# Predictions of a model fitted to DFT (not calculations)

Formula; Symmetry; System; Method; Remark; Result
MgZnTiO₄; P4₃2₁2, tetragonal; 300 K; ML-DFT (r2SCAN); -; kL (no isotope scattering) 10 W/mK
Ca₂CdNiP₄O₁₄; P1̄, triclinic; -; ML-DFT (r2SCAN); -; electron band mass 17 mₑ
Sr4Mg7H32Ru4; P1; Dy on Ru's site, in the growth that favours it most; ML-r2SCAN+rVV10 with HSE06 band edges; further charges may be stable; E_form (EF at midgap) 3.6 eV
amorphous Si19Ge8As2Te71; -; -; ML-r2SCAN+D3; a learned potential made the glass; estimated gap without tail states 1.1 eV
cubic FeRh(110)/tetragonal LaCuOS(102); -; -; ML-r2SCAN+rVV10; this method failed a lab check; separation work 1.8 J/m²
ScHfN; Cmce, orthorhombic; -; ML-DFT (r2SCAN); -; E_f -1.4 eV per atom
28.1In₂O₃–38.4SiO₂–24.7WO₃–8.9Al₂O₃ glass (mol%); -; -; ML-DFT (r2SCAN); a learned potential made the glass; static dielectric constant 10
Ga₂C₂O₇; P2₁/c, monoclinic; (010) facet, from the bulk band edges; ML-DFT (r2SCAN); -; ionization energy 8.3 eV
Mg14Al2Te11Se6; R3m; -; ML-DFT (r2SCAN); -; r2SCAN electronic dielectric constant 5.0
monolayer PtTe2 on Sn(100); -; -; ML-r2SCAN+rVV10; -; unrelaxed work of separation W_sep 0.5 J/m²
MgO2; Pnnm; -; ML-HSEsol; -; estimated band gap 5.9 eV
Cs₄K₄NiTe₄P₂S₈; P2₁/c, monoclinic; phosphorus self-interstitial; ML-r2SCAN+rVV10 with HSE06 band edges; further charges may be stable; (+1/0) defect level above the top of the valence band 0.7 eV
Ba₂AgF₆; P1̄, triclinic; -; ML-DFT (r2SCAN); -; valence-band hole effective mass 8 mₑ
CdTc on amorphous ZrO2; -; -; ML-DFT (r2SCAN); "a learned potential made the glass; this method failed a lab check"; effective metal work function 3.9 eV
orthorhombic Ga(001)/TiSi₂(111) (Fddd); -; -; ML-r2SCAN+rVV10; this method failed a lab check; separation work 1.7 J/m²
Ir(100)–1L phosphorene interface; -; -; ML-r2SCAN+rVV10 with HSE06 band edges; this method failed a lab check; electron barrier height 0.3 eV
Y2MgHgO6; P21/c; -; ML-r2SCAN+U; -; electron band mass 3 mₑ
MoNi₃/4H-SiC(0001) contact; -; -; ML-DFT (r2SCAN); -; γ_int 1.4 J/m²
AlP/GaAs₀.₈₇₅P₀.₁₂₅ heterojunction, coherently strained to (001)-oriented GaAs; -; -; ML-HSE06 with spin–orbit coupling; this method failed a lab check; VBO (AlP relative to GaAs₀.₈₇₅P₀.₁₂₅) -0.9 eV
Sc₃Mo₂; I4/mmm, tetragonal; (112) facet; ML-DFT (PBEsol); -; WF 3.3 eV
MgNi₆Ga; P222, orthorhombic; -; ML-DFT (r2SCAN); -; room-temperature resistivity 13 micro-ohm cm
cubic Ir₂P(110)/orthorhombic Au₂O₃(100); -; -; ML-r2SCAN+rVV10; this method failed a lab check; separation work 3.2 J/m²
crystalline NbY/amorphous Al₂O₃ interface, interfacial oxygen 2 nm⁻²; -; -; ML-DFT (r2SCAN); a learned potential made the glass; unrelaxed work of separation 3.8 J/m²
Nb₂MnO₆; P2/c, monoclinic; -; ML-DFT (r2SCAN); -; E_f -2.8 eV per atom
La₅Si₃/CdTe(001) contact; -; -; ML-DFT (r2SCAN); -; γ_int -1.4 J/m²
Ba₂La₂Al₄ZnO₁₂; P1̄, triclinic; -; ML-hybrid DFT (HSE06); -; estimated band gap 5.5 eV
MgTiO₄; I4̄m2, tetragonal; -; ML-r2SCAN+U; -; estimated band gap 2.1 eV
YSi₃; I4/mmm, tetragonal; -; ML-DFT (r2SCAN); -; room-temperature resistivity 39 micro-ohm cm
RbTaO₃ (rubidium tantalate); C2/m, monoclinic; fluorine-for-oxygen substitution, at the chemical potential limit most favorable to the defect; ML-r2SCAN with HSE06 band edges; further charges may be stable; E_form (EF at midgap) -1.0 eV
WGd; Pmma, orthorhombic; (100) facet; ML-DFT (r2SCAN); -; WF 3.1 eV
Sc₃Rh₁₂Zn; P4/mmm, tetragonal; V_Rh migration, path: the easiest; ML-r2SCAN on a learned potential's paths; -; barrier height for migration 1.4 eV
Y₂ScAg₃O₆; P1̄, triclinic; -; ML-DFT (r2SCAN); -; E_f -2.5 eV per atom